These calculated values have been blurred a little, so none is exact.

System: a germanium-on-indium substitution next to a tungsten-on-indium substitution in bixbyite In2O3 (Ia-3); functional: approximate HSE; binding energy (neutral pair from neutral constituents, positive = bound): -0.6 eV.
Approximate r²SCAN relative energy E_rel at the indium site in the 4th atomic plane of In0.5Ga0.5As (main interface site as reference) for Mn replacing Al, Ga or In at the interface of In0.5Al0.5As grown on (001) In0.5Ga0.5As (2D concentration of 1.44×10¹⁴ atoms per cm²): about 0.07 eV.
The approximate r²SCAN functional places the upper bound for the barrier height of long-range 3-D migration for interstitial beryllium diffusion in O4 Si1 Zr1 (I41/amd, zircon-type, charge state +2) at about 2.99 eV.
What does approximate r2SCAN+rVV10 with HSE06 band edges give for the barrier height for holes going from InGaSb2 to AgScO2 of P-4m2 InGaSb2(001) [zincblende (100)] on R-3m AgScO2(01-12)? about 2.82 eV.
Approximate HSE predicts the binding energy (Ca_Al′ + N_O^• ⇌ (Ca_Al-N_O)^×, positive = bound) for a calcium-on-aluminum substitution next to a nitrogen-on-oxygen substitution in alpha-Al2O3 to be about 1.13 eV.
Approximate HSE impurity energy at the interface relative to the Ge interior for Ge on (001)-oriented Si0.25Ge0.75 with Ga occupying Ge or Si lattice sites at the interface (2D concentration of 1.59×10¹⁴ atoms per cm²) (remark: the alloy is an ordered stand-in): about 0.03 eV.
The approximate r2SCAN (VASP, relaxed, force limit: 0.01) value of the electron barrier height shift for Ga-doped a-Ti0.62(Si,Ge)0.38/Si0.5Ge0.5 contact sample 3 (dopant on Si site 1, plane 2, coordination: 1 Ge + 3 Si) is about 0.20 eV.
Approximate r²SCAN puts the (0/1-) thermodynamic transition level above the valence band edge for a boron-on-silicon substitution next to an oxygen-on-carbon substitution in 4H-SiC (P63mc) (remark: B_Si–O_C(-1) may not be converged; at or just beyond a band edge in HSE06) at about 2.62 eV.
For the barrier height for electrons going from SnO to HoN for Fm-3m HoN(100) on P4/nmm SnO(001) (remark: 4f levels left out), the approximate r2SCAN+rVV10 with HSE06 band edges value is 0.5 eV.
Approximate r2SCAN (VASP, relaxed) segregation energy with respect to a bulk site for the In-doped a-Ti0.50(Si,Ge)0.50/Si0.5Ge0.5 contact (sample 3, dopant on Ge site 3 in plane 4, with 3 Ge and 1 Si neighbors): 0.0 eV.
Using approximate HSE, we find that the binding energy (Zn_Al′ + V_N^•• ⇌ (Zn_Al-V_N)^•, positive = bound) for a zinc-on-aluminum substitution next to a nitrogen vacancy in Al1 N1 is 2.04 eV.
For a substitutional magnesium atom next to a substitutional sulfur atom in cubic diamond (C), the approximate r²SCAN energy of the lowest-lying structure found with net charge 0 and pair distance 3.56 Å, referenced to the closest pair is 3.2 eV.
The (0/1-) thermodynamic transition level below the conduction band edge for a boron-on-gallium substitution next to a fluorine interstitial defect in Ga1 N1 (remark: B_Ga–F_i can rearrange into a lower defect), according to approximate HSE, is 1.4 eV.
With the approximate HSE06 + SOC functional, the barrier height for electrons going from GaAs0.1875Sb0.8125 to In0.6875Ga0.3125As for the GaSb0.8125As0.1875/Ga0.3125In0.6875As interface (substrate: InP(001)) works out to about -0.6 eV.
